Estimated by a model fitted to DFT

| Compound | Functional | Remark | Interfacial work of separation [J/m²] |
|---|---|---|---|
| tetragonal CuGaS$_{2}$(103) covered by bcc Nb(111) | surrogate r2SCAN+rVV10 | this method failed a lab check: work of separation | 3.2 |
| I-42d AgGaS2(110) on I4/mmm Rb2HgO2(101) | surrogate r2SCAN+rVV10 | - | 0.32 |
| Fm-3m Ag(111) on Fd-3m NdMg2(111) | surrogate r2SCAN+rVV10 | - | 1.88 |
| Im-3m Fe(110) on I4/mcm Ni2B(110) | surrogate r2SCAN+rVV10 | - | 4.41 |
| α-Mg$_{3}$Sb$_{2}$(0001) covered by antifluorite Na$_{2}$O(110) | surrogate r2SCAN+rVV10 | - | 1.58 |
| trigonal BiPO$_{4}$(10$\bar{1}$0) covered by monoclinic SrGeO$_{3}$(10$\bar{1}$) | surrogate r2SCAN+rVV10 | - | 1.16 |
| Pnma CaTiO3(010) on R-3m Bi2Te3(0001) | surrogate r2SCAN+rVV10 | - | 0.37 |
| P4/mmm MnPt(110) on P4/mmm PdHg(101) | surrogate r2SCAN+rVV10 | - | 2.67 |